1. (B₂O₃)₀.₄₇₁(SiO₂)₀.₃₈₂(GeO₂)₀.₁₄₇ glass: ML-r²SCAN (remark: a learned potential made the glass) ε_s 3.73
2. KCa3Al3Ge3O14 [Cm]: ML-r²SCAN CBM effective mass 0.47 m0
3. Lu2W2O9 [Cmc21]: ML-r2SCAN+U (remark: without LO-TO splitting) top zone-centre optical mode 959 cm⁻¹
4. NaP5 [Pnma]: ML-r²SCAN CBM effective mass 0.70 m0
5. KCu₂Pd₃ [P6/mmm]: ML-r²SCAN ρ(300 K) 10.4 μΩ cm
6. AgAl₃As₂S₂ [P4̄m2], S on the As site (SAs): ML-HSE (remark: further charges may be stable) donor level (+1/0) above E_v 2.18 eV
7. Zr₂Al₂Si₃S [Cmcm]: ML-r2SCAN+rVV10 bulk modulus 120 GPa
8. Si/Si₀.₈₁₂₅Ge₀.₀₉₃₇₅Sn₀.₀₉₃₇₅ heterojunction, pseudomorphic on Si₀.₇₅Ge₀.₂₅(110): ML-HSE06+SOC (remark: this method failed a lab check) electron barrier from Si into Si₀.₈₁₂₅Ge₀.₀₉₃₇₅Sn₀.₀₉₃₇₅ -0.02 eV
9. C₁₂H₁₀I₃Bi₃O₂ [P1̄]: ML-r2SCAN+rVV10 m_h 2.38 m0
10. two-layer SrTl₂Se₆ slab: ML-r2SCAN+rVV10 (remark: this method failed a lab check) ideal work of separation 0.364 J/m²
11. Lu6Ge4O17 [P2/c], Ga on Lu's site, in the growth that favours it most: ML-r2SCAN with HSE06 band edges (remark: further charges may be stable) E_form (E_F at midgap) 0.98 eV
12. FrGaH₄ [Cmcm], (100) face, from the bulk band edges: ML-r²SCAN VBM depth below vacuum 6.27 eV
13. Ag₂PdF₆ [P4₂/mnm]: ML-r²SCAN m_h 4.5 m0
14. Fe(110)/CaWO₄(112) interface: ML-r2SCAN+rVV10 with HSE06 band edges Schottky barrier height for electrons 1.21 eV
15. NaHf₂N₃ [I4/mmm], (101) face: ML-r²SCAN γ_surf 1.47 J/m²
16. (SiO₂)₀.₇₁₈(Al₂O₃)₀.₁₈₆(B₂O₃)₀.₀₉₆ glass: ML-r2SCAN with HSE06's shift (remark: a learned potential made the glass; this method failed a lab check) predicted Tauc gap energy E_T 6.87 eV
17. amorphous Ta29Ti25La24Mg22 oxide: ML-r²SCAN (remark: a learned potential made the glass) predicted band gap (tail states included) 3.50 eV
18. NiPt₁₅Se₁₆ [Fmmm]: ML-r²SCAN clamped-ion permittivity ε_∞ computed with the r2SCAN functional 14.3
19. Ti₈Zn₂B₃N₃ [P3̄m1]: ML-r²SCAN plasma energy 2.42 eV
20. InₓAl₁₋ₓP (x = 0.25)/GaAs heterojunction, pseudomorphic on In₀.₃₇₅Ga₀.₆₂₅As(001): ML-HSE06+SOC (remark: this method failed a lab check) electron barrier from In₀.₂₅Al₀.₇₅P into GaAs -0.12 eV
21. (SiO₂)₀.₉₅(PbO)₀.₀₅ glass: ML-r2SCAN+rVV10 (remark: a learned potential made the glass) mass density ρ_m 2.49 g cm⁻³
22. Sc₂ZrGaN₄ [Pmmn]: ML-r²SCAN modulus of rigidity 144 GPa
23. Al₀.₃₇₅Ga₀.₆₂₅As₀.₄₃₇₅P₀.₅₆₂₅/AlₓGa₁₋ₓAs (x = 0.5) heterojunction, pseudomorphic on GaAs(001): ML-HSE06+SOC (remark: this method failed a lab check) electron barrier from Al₀.₃₇₅Ga₀.₆₂₅As₀.₄₃₇₅P₀.₅₆₂₅ into Al₀.₅Ga₀.₅As 0.22 eV
24. Sr₅CrC₅ [C2/m]: ML-r2SCAN+rVV10 (remark: without LO-TO splitting) top zone-centre optical mode 1372 cm⁻¹
25. Cu(100)/1L HfSe₂ contact: ML-r2SCAN+rVV10 with HSE06 band edges (remark: this method failed a lab check) Schottky barrier height for electrons 0.20 eV
26. SrSnₓTi₁₋ₓO₃ (x = 0.75)/BiScₓIn₁₋ₓO₃ (x = 0.25) heterojunction, pseudomorphic on NdGaO₃(001): an ML model of a dielectric-dependent hybrid+SOC (remark: this method failed a lab check) electron barrier from SrSn₀.₇₅Ti₀.₂₅O₃ into BiSc₀.₂₅In₀.₇₅O₃ -0.44 eV
27. Tl₇Pd₆S₁₂I [R3m], temperature: 300: ML-r²SCAN κ_L (avg., isotopically pure, 300 K, r2SCAN-BTE) 0.49 W/m·K
28. InAs₁₋ₓPₓ (x = 0.75)/AlP₁₋ₓSbₓ (x = 0.875) heterojunction, pseudomorphic on InP(001): ML-HSE06+SOC (remark: this method failed a lab check) electron barrier from InAs₀.₂₅P₀.₇₅ into AlP₀.₁₂₅Sb₀.₈₇₅ 0.69 eV
29. Sr₈Rh₇SbF₄₀ [P1̄]: ML-r²SCAN bulk modulus 62 GPa
30. ZnBe₃Se₄ [P4̄3m], Sb-for-Se substitution (SbSe): an ML model of the study of a defect (r2SCAN, against HSE06's band edges, with one trapped carrier's self-interaction removed) (remark: further charges may be stable) defect formation energy E_f (E_F at midgap, most favorable chemical potentials) 1.38 eV
31. Li2PdCa [F-43m], (110) surface: ML-r2SCAN+rVV10 work function φ 3.02 eV
32. NaSbO₃/NaSbO₃ heterojunction, pseudomorphic on LaScO₃(001): an ML model of a dielectric-dependent hybrid+SOC (remark: this method failed a lab check) hole barrier from the first layer into the second layer 0.05 eV